# Machine-learning estimates (not first-principles results)

We ran ML-r²SCAN on Mg₂CaAg (space group P4/mmm) and found that its wavelength (dip in reflectance) is 604 nm.